Estimated by a model fitted to DFT

Crystal & Functional & Remark & Work of separation [J/m²] \\
\hline
Ti$_{3}$AlC$_{2}$ (0001)/Cu (110) interface & estimated r²SCAN+rVV10 & - & 4 \\
P63/mmc Tm(10-10) on Cmc21 MoP2(010) & estimated r²SCAN+rVV10 & - & 3.5 \\
V$_{5}$Si$_{3}$ (101)/Mg (0001) interface & estimated r²SCAN+rVV10 & - & 2.2 \\
Amm2 BaTiO3(100) on P-4m2 AlInAs2(001) [zincblende (100)] & estimated r²SCAN+rVV10 & - & 1.2 \\
Bi$_{2}$TeO$_{6}$ (110)/MgH$_{2}$ (101) interface & estimated r²SCAN+rVV10 & - & 1.4 \\
NbB (010)/V$_{3}$B$_{4}$ (110) interface & estimated r²SCAN+rVV10 & - & 4.6 \\
SiB$_{3}$ (100)/KZnF$_{3}$ (100) interface & estimated r²SCAN+rVV10 & - & 2 \\
PdSb$_{2}$ (111)/MgPd (111) interface & estimated r²SCAN+rVV10 & - & 3 \\
Hf$_{5}$Si$_{3}$ (0001)/InSe (0001) (P6$_{3}$/mmc) interface & estimated r²SCAN+rVV10 & this method failed a lab check: work of separation & 2.3 \\
P63/mmc MnSb(10-10) on Fd-3m MgRh2O4(100) & estimated r²SCAN+rVV10 & this method failed a lab check: work of separation & 3 \\
YRh$_{2}$ (100)/Ti$_{5}$Si$_{3}$ (0001) interface & estimated r²SCAN+rVV10 & - & 4.4 \\
SrAg$_{5}$ (10-10)/Mg$_{2}$PN$_{3}$ (100) interface & estimated r²SCAN+rVV10 & this method failed a lab check: work of separation & 1.2 \\
PdCoO$_{2}$ (01-12)/CrO$_{2}$ (100) interface & estimated r²SCAN+rVV10 & - & 1.8 \\
Dy (0001)/YPt$_{2}$ (110) interface & estimated r²SCAN+rVV10 & - & 3.5 \\
Ti$_{5}$Se$_{4}$ (100)/SnSe$_{2}$ (0001) interface & estimated r²SCAN+rVV10 & this method failed a lab check: work of separation & 0.5 \\
Zr$_{5}$Al$_{3}$C (0001)/SnSb$_{2}$Te$_{4}$ (0001) interface & estimated r²SCAN+rVV10 & this method failed a lab check: work of separation & 2.1 \\